Values estimated by a neural network for real and hypothetical materials (not first-principles results)

Bi0.5La0.5InO3/AgNbO3 interface, pseudomorphic on KTa0.25Nb0.75O3(001); an ML model of a dielectric-dependent hybrid + SOC (remark: this method failed a lab check); hole barrier from the first layer into the second -0.04 eV
Cs2RbAg(TeO3)2 in P-3m1; ML-HSE06; estimated band gap 4.21 eV
BiB2O4F in P32, Co on O's site; ML-HSE06 (remark: further charges may be stable); transition level above valence band (0/-1) 3.87 eV
Br2 O2 Sc1 Y1 in #8; ML-r²SCAN+rVV10; mean electron effective mass 2.34 m_e
Ac6 As3 Sb1 Te2 in #12; ML-r²SCAN+rVV10; plasma frequency 3.42 eV
Ge3 Si1 Te5 in #157; ML-r2SCAN; bulk modulus 24.8 GPa
MgCdH40C30S4 in #12; ML-r²SCAN+rVV10 (remark: without LO-TO splitting); highest zone-center phonon frequency 3203 cm-1
intermetallic Ca3Au2Cu(101) surface in #62; ML-BEEF-vdW, on RPBE's structures; adsorption energy of CO by BEEF-vdW -0.82 eV
amorphous Fe46Zr25B29 alloy; ML-r2SCAN (remark: a learned potential made the glass); formation energy -0.14 eV/atom
vanadium nickel oxide VNiO5 in #85, (001) face; ML-r²SCAN+U+rVV10; ionization energy 7.85 eV
ordered Mg0.25Zn0.75S in #17, S antisite on the Zn site (S_Zn); ML-HSE06 (remark: further charges may be stable); transition level above valence band (0/-1) 2.02 eV
Zn0.0625Mg0.9375S0.0625Se0.9375/Hg0.3125Cd0.6875S0.5625Se0.4375 interface, pseudomorphic on In0.6875Al0.3125P(001); ML-HSE06 + SOC (remark: this method failed a lab check); electron barrier from the first layer into the second -1.55 eV
La3YHoSc3S12 in Pc; ML-r2SCAN (remark: without LO-TO splitting); highest zone-center phonon frequency 364 cm-1
SrHfO3/La0.5Bi0.5Al0.25In0.75O3 interface, pseudomorphic on LaScO3(001); an ML model of a dielectric-dependent hybrid + SOC (remark: this method failed a lab check); hole barrier from the first layer into the second -1.16 eV
amorphous Si85Mo9Sr6 oxide; ML-r²SCAN+rVV10 (remark: a learned potential made the glass); density 2.62 g/cm³
Ba6SnHg3Ge2As10 in P21212; ML-r²SCAN+rVV10; hole mass 0.62 m_e
film of Fe(110) on B-terminated VB2(0001); ML-r²SCAN+rVV10 (remark: this method failed a lab check); work of separation 5.05 J/m²
hafnium tin boride Hf3Sn2B4 in #187; ML-r2SCAN; shear modulus 94 GPa
a-Al30B19N35O16 (density 2.581 g/cm³); ML-r²SCAN+rVV10 (remark: a learned potential made the glass); Young's modulus 232 GPa
Cl18 Cs2 Ir3 Pb3 Rb1 in #163; ML-r²SCAN+rVV10; hole mass 10.6 m_e
Cs2MoO2S2 in P21/c; ML-r²SCAN+rVV10; mean electron effective mass 3.7 m_e
NpH30C42NO6 in #200; ML-r2SCAN; electronic permittivity by r2SCAN 3.10
a-As42Sb27Se31; ML-r2SCAN (remark: a learned potential made the glass); static dielectric constant 23.2
Ca6YIn in R32; ML-r2SCAN; formation energy -0.11 eV/atom